Estimates, from a fitted model

ML-estimated atomic volume Ω [Å³]:
Li$_{4}$Mo$_{3}$C$_{3}$S$_{4}$N$_{3}$O$_{10}$: 16.57
V$_{5}$FeRe$_{3}$O$_{16}$ [P-1]: 10.56
Hg3SbSe4I: 29.1
Ba$_{2}$CeTe$_{3}$ClO$_{9}$: 18.57
TaAgH$_{8}$C$_{2}$N$_{2}$O$_{4}$: 9.82
LaZr$_{6}$O$_{8}$: 13.36
SmSn3Al7: 21.1
K$_{4}$Sn$_{5}$Sb$_{8}$Se$_{24}$ [C2/m]: 29.0
TlTaAuSe$_{3}$ [C2/m]: 24.2
HgSe$_{4}$Br$_{6}$: 30.9
FeAg$_{10}$S$_{9}$Br$_{4}$N$_{14}$: 19.46
ordered Cu$_{3}$Al$_{0.5}$In$_{1.5}$: 15.15
CuNi$_{2}$ [I4/mcm]: 11.18
ScFe$_{6}$Al$_{6}$: 13.65
GdAg$_{2}$NO$_{5}$: 13.03
Fe$_{2}$H$_{6}$Os$_{2}$SO$_{13}$: 9.76